At the ML-r2SCAN+rVV10 level, a-Te71Ge18Zr11 (remark: a learned potential made the glass) shows a per-atom formation energy of -0.09 eV atom⁻¹. According to ML-r2SCAN+rVV10, a-Se71Ge20Sn9 (remark: a learned potential made the glass) has a per-atom formation energy of -0.19 eV atom⁻¹. At the ML-r2SCAN+rVV10 level, a-S45Te41Ge14 (remark: a learned potential made the glass) shows a per-atom formation energy of -0.04 eV atom⁻¹. At the ML-r2SCAN+rVV10 level, amorphous La73Zr19Al8 oxide (remark: a learned potential made the glass) shows a per-atom formation energy of -3.67 eV atom⁻¹. According to ML-r2SCAN, a-Fe83B9Co8 (remark: a learned potential made the glass) has a per-atom formation energy of 0.08 eV atom⁻¹. At the ML-r2SCAN+rVV10 level, a-Sc2O3-MgO (molar ratio 57.5:42.5) (remark: a learned potential made the glass) shows a per-atom formation energy of -3.55 eV atom⁻¹. At the ML-r2SCAN+rVV10 level, a-Al2O3-P2O5 (molar ratio 66:34) (remark: a learned potential made the glass) shows a per-atom formation energy of -2.92 eV atom⁻¹. At the ML-r2SCAN+rVV10 level, a-Se66Ge18As16 (remark: a learned potential made the glass) shows a per-atom formation energy of -0.12 eV atom⁻¹. According to ML-r2SCAN+rVV10, a-Ta2O5-TiO2-La2O3 (molar ratio 32.3:46.2:21.5) (remark: a learned potential made the glass) has a per-atom formation energy of -3.36 eV atom⁻¹. According to ML-r2SCAN+rVV10, a-Hf0.39Si0.37Al0.24O0.75N0.75 (remark: a learned potential made the glass) has a per-atom formation energy of -2.30 eV atom⁻¹. At the ML-r2SCAN+rVV10 level, amorphous La95Y5 oxynitride with 74% N (remark: a learned potential made the glass) shows a per-atom formation energy of -2.01 eV atom⁻¹. At the ML-r2SCAN+rVV10 level, a-Si0.79Al0.17Sr0.04O0.88N0.66 (remark: a learned potential made the glass) shows a per-atom formation energy of -2.12 eV atom⁻¹.